Surrogate-model predictions

* 4H-SiC in P63mc, P at a site normally held by C and the Pd-on-Si substitution side by side: ML-estimated HSE06 (remark: shallow levels aren't counted) transition level for +1/0 relative to the VBM 0.69 eV
* HfZrO4 in Pc, Al on Zr's site next to Zn on Hf's site, an ordered alloy: estimated HSE06 (remark: shallow levels aren't counted) location of ε(-1/-3) above the valence band edge 1.67 eV